Estimates, from a fitted model

# ML-estimated E_g [eV]
Ni2Ge0.9Si0.1O4, 3.8
SrY<sub>2</sub>Te<sub>4</sub> (strontium yttrium telluride), 1.6
Cd<sub>2</sub>In<sub>4</sub>Ag<sub>3</sub>SbS<sub>11</sub>, 2.0
Cs<sub>2</sub>AgBi<sub>0.11</sub>Sb<sub>0.89</sub>Br<sub>6</sub>, 2.1
Cs<sub>2</sub>KSbCl<sub>6</sub>, 3.2
Cs2Cr2S4.8Se0.2, 1.2
Yb<sub>5</sub>Fe<sub>3</sub>B<sub>2</sub>O<sub>15</sub>, 2.6
Ni<sub>0.71</sub>Cu<sub>0.29</sub>O (nickel copper oxide), 2.1
ScNb(SnO3)2, 2.5
Cs<sub>2</sub>Sr<sub>3</sub>(P<sub>2</sub>O<sub>7</sub>)<sub>2</sub>, 6.6
Sr2Pd3Se2, 1.5
Tl0.2Na0.8TaS3, 1.3
GdH<sub>4</sub>C<sub>4</sub>O<sub>3.5</sub>Te<sub>3.5</sub> (P-1), 2.1
Si<sub>0.9</sub>Zr<sub>0.1</sub>O<sub>2</sub>, 7.2
AgCr<sub>5</sub>S<sub>8</sub> (silver chromium sulfide), 1.1
Nb0.2Ta0.8O0.89N, 2.1
Mn4Nb2S9, 1.5
Y<sub>10</sub>S<sub>14</sub>O, 2.8
Mn<sub>2</sub>SbCl<sub>2</sub> (P2<sub>1</sub>/c), 2.2
GeIn<sub>4</sub>Se<sub>8</sub>, 1.7
FeI<sub>3</sub> (iron iodide), 2.6
Ge<sub>0.37</sub>Sn<sub>0.63</sub>O<sub>2</sub>, 3.9
BiAs<sub>3</sub>O<sub>9</sub>, 3.6
Mo<sub>0.1</sub>H<sub>7</sub>C<sub>0.9</sub>N<sub>9</sub>, 4.0
RbCd<sub>4</sub>In<sub>5</sub>Te<sub>12</sub> (rubidium cadmium indium telluride), 1.4
EuAs₂S₄, 1.7
Cs3Nb2Sb0.05As0.95Se11, 1.4
Ba<sub>3</sub>Ca<sub>11</sub>Hf<sub>2</sub>As<sub>3</sub>N<sub>9</sub>, 1.4
Al<sub>0.4</sub>VI<sub>1.6</sub> (aluminum vanadium iodide), 2.5
Co<sub>0.02</sub>Cr<sub>0.08</sub>Mo<sub>0.92</sub>Se<sub>2</sub> (cobalt chromium molybdenum selenide), 1.3
Y<sub>2</sub>ZrTe<sub>5</sub> (yttrium zirconium telluride), 0.34
Cd<sub>0.38</sub>Ca<sub>0.62</sub>O (cadmium calcium oxide), 3.9